# Surrogate-model predictions for known or invented materials (not first-principles results)

| Compound | Symmetry | System | Functional | Result |
|---|---|---|---|---|
| V3SiC | Pnma | - | ML-r²SCAN | plasma energy ħω_p 2.75 eV |
| Cu2GeS3 | Fdd2 | calculated at 300 K | ML-r²SCAN | monoisotopic lattice thermal conductivity 5.3 W m⁻¹ K⁻¹ |